Estimates, from a fitted model

For each compound: ML-estimated static permittivity; ML-estimated band gap E_g [eV]
Ti2V2Zn2O11 = 15 2.5
AsF₃ = 8 6.2
LuYO3 = 17 5.9
CaNb2Bi2O9 = 57 3.6
Ba₂Lu₀.₀₂Y₀.₉₈NbCe₀.₀₁₆O₆.₀₃₂ = 43 3.8
InTeI₃ = 14 1.8
Sc0.7V0.3N0.81O0.16 = 22 1.1
Fe₄ErAl₃O₁₀ = 13 2.5
W0.96Bi0.04O3 = 67 2.7
P1̄ SrHgV₂O₇ = 11 2.7
Li5TaO5 = 16 5.1
Ge₂H₁₂Mn₄Br₂O = 8.0 3.4
Ba₃ZrIr₂Pb₃O₁₂ = 30 0.8
La₂.₄Yb₀.₆NbO₇ = 30 3.5
P2₁/c Gd₂MgPdO₆ = 17 2.2
ZrCaTa₂O₈ = 28 4.6